Rough figures, taken from calculations and perturbed at random.

Within approximate r²SCAN (VASP, relaxed), the electron barrier height shift for an amorphous Ti$_{0.62}$(Si,Ge)0.38 contact to Si$_{0.5}$Ge$_{0.5}$ with P substituting for Si in the film (site 3 of sample 1, neighbours: 5 Ti, 2 Ge) comes to 0.01 eV.
The entry for the complex formed by Cl at the S position and Se at the S position in molybdenite (molybdenum(IV) sulfide) (P6$_3$/mmc, hexagonal) records the approximate HSE06 binding energy E$_b$ (positive = bound) for Fermi level in the middle of the gap as -0.2 eV.
Applied to a missing Si atom in beta-silicon nitride (P6$_3$/m, hexagonal) (remark: v_Si(-4) may not be converged; v_Si can rearrange into a lower defect), approximate r2SCAN gives the transition level (3-/4-) above E$_v$ as 3.5 eV.
The approximate HSE06 value of the energy change on moving the impurity from bulk silicon to the interface for interstitial copper at the interface of germanium grown on (111)-oriented silicon (areal density 1.95 × 10¹⁴ cm⁻²) (remark: another sort of site lies lower) is 0.00 eV.
If you need the work of separation for SnTe(110) deposited on ZrS$_3$(001), approximate r²SCAN+rVV10 gives 0.55 J/m².
This section concerns GaAs0.625Sb0.375/GaP0.25Sb0.75 on InP(001), whose valence band offset of GaAs$_{0.625}$Sb$_{0.375}$ with respect to GaP$_{0.25}$Sb$_{0.75}$ in approximate HSE06+SOC is -0.30 eV.
Modelling the complex formed by Ga at the In position and a missing In atom in bixbyite indium sesquioxide (remark: Ga_In–v_In(+2) can rearrange into a lower defect; the host may rearrange around Ga_In–v_In(+2); the host may rearrange around Ga_In–v_In(+1)) with approximate HSE06, one finds that the double donor level (2+/1+) below E$_c$ is 1.91 eV.
Estimated binding energy E$_b$ (positive = bound) for neutral defects for Ca on Hf's site next to Y on Hf's site in monoclinic HfO2 (P21/c) (remark: the host may rearrange around Ca_Hf–Y_Hf(0); the host may rearrange around Ca_Hf(0)) (approximate HSE06): 0.78 eV.
